Surrogate-model predictions

compound; symmetry; case; functional; result
4H-SiC; P63mc; P replacing a C atom paired with Ru in place of one C atom; ML-estimated HSE06; equilibrium binding energy at the valence band's top -1.68 eV
Hf0.5Zr0.5O2 in hafnia's polar orthorhombic form, with Hf and Zr in alternate (001) planes; -; N in place of one O atom next to Re in place of one Hf atom; ML-HSE06; energy gain upon N_O(-1) + Re_Hf(-2) → N_O–Re_Hf(-3) -0.13 eV
polar orthorhombic HfO2; -; one Si atom in place of a host Hf atom as a nearest neighbour of an extra Cr atom between lattice sites; ML-estimated HSE06; complex binding energy, Si_Hf(0) + Cr_i(+2) → Si_Hf–Cr_i(+2) 1.43 eV
wurtzite AlN; -; Sn_Al-C_i pair; ML-estimated HSE06; fixed-charge binding energy for Sn_Al(+1) + C_i(+1) → Sn_Al–C_i(+2) -0.47 eV
monoclinic ZrO2; P21/c; substitutional Re on the Zr site and interstitial Fe side by side; ML-estimated HSE06; binding energy (positive if they attract) (Re_Zr(+1) + Fe_i(+1) → Re_Zr–Fe_i(+2)) 0.11 eV
α-quartz SiO2; -; K on Si's site next to Zr on Si's site; surrogate HSE06; E_B (neutral) 1.05 eV
α-Al2O3; -; substitutional Zr on the Al site as a nearest neighbour of substitutional Fe on the Al site; estimated HSE06; reaction energy gain for Fe_Al(0) + Zr_Al(+1) → Fe_Al–Zr_Al(+1) 0.19 eV
wurtzite GaN; P63mc; In-on-Ga substitution as a nearest neighbour of W occupying one Ga site; estimated HSE06; pair binding energy (In_Ga(0) + W_Ga(+3) → In_Ga–W_Ga(+3)) -0.02 eV
zinc-blende SiGe; F-43m; C_Ge-K_i pair, an ordered alloy; estimated HSE06; pair binding energy for a Fermi level at the valence band's top 0.01 eV
β-Ga2O3; -; Be_Ga-C_Ga pair; ML-HSE06; binding energy for all-neutral constituents 3.61 eV
hafnon, HfSiO4; -; H at an interstitial site with the Be_Si substitutional defect as its nearest neighbour; ML-predicted HSE06; complex binding energy for total charge 0 1.52 eV
zinc-blende BAs; -; La at a B site paired with a Zn atom occupying a B site; estimated HSE06; binding energy (positive if they attract) (Fermi level at mid-gap) -0.04 eV